Learned estimates of DFT results for possibly hypothetical materials:

## Pt-Ga-Zn compound PtGa4Zn4 (I4/mmm, #139)
ML-r2SCAN meta-GGA results
density: 8.63 g/cm³

## NaLi3SiO4 (I4_1/a, #88), Li antisite on the Si site (Li_Si), at the allowed chemical potentials that minimize its formation energy
ML-r2SCAN with HSE06 band edges results
remark: further charges may be stable
formation energy with Fermi level at valence band top (charge -1): 5.58 eV

## Zr4GeCoOs2 (R3)
ML-r2SCAN meta-GGA results
interband ε2 (0.5 eV): 58

## tungsten cobalt rhodium oxide (WCoRhO6) (P312, #149)
ML-r2SCAN meta-GGA results
magnon bandwidth: 13.2 meV

## Fe-Ag compound Fe7Ag (I4/mmm, #139)
ML-r2SCAN meta-GGA results
density: 8.20 g/cm³

## Rb2BaI2Cl2 (I4/mmm, #139)
ML-r2SCAN+rVV10 shifted to the HSE06 gap results
predicted onset above band gap: 0.115 eV

## barium lanthanum gallium oxide (Ba2LaGaO5) (P2_1, #4)
ML-r2SCAN+rVV10 shifted to the HSE06 gap results
refractive index at long wavelengths: 1.91

## zirconium aluminum carbide (Zr3AlC2) (P6_3/mmc, #194)
ML-r2SCAN meta-GGA results
vibrational free energy (200 K): 46.2 meV/atom

## Al8Ir (I4/mmm)
ML-r2SCAN meta-GGA results
states at Fermi level: 0.386 per eV per atom

## Rh-W-Mo compound Rh3W2Mo4 (I4_1md, #109)
ML-r2SCAN+rVV10 results
Young's modulus: 371 GPa

## AlAs0.3125P0.6875/AlAs0.75P0.25, strained to GaAs (001)
ML-HSE06 + spin-orbit coupling results
predicted first layer's gap: 1.87 eV

## neodymium cobalt telluride (NdCo2Te) (Pmma, #51)
ML-r2SCAN meta-GGA results
interband ε2 (2 eV): 15.0

## CsLiMnSe2 (I-4m2)
ML-r2SCAN meta-GGA results
electron density of states mass: 2.55 m_e

## La8Eu10Bi10AsSe3 (Pm, #6)
ML-r2SCAN+rVV10 results
cohesive energy with spin-orbit coupling: 4.18 eV/atom

## sodium oxide (NaO3) (Imm2, #44)
ML-r2SCAN and HSE06 results
size of hydrostatic d: 3.34 pC/N

## Pnma Ni2Si(100) on Pm-3m Ca3SnO(100), fit 2
ML-r2SCAN+rVV10 results
shortest distance across: 2.07 Å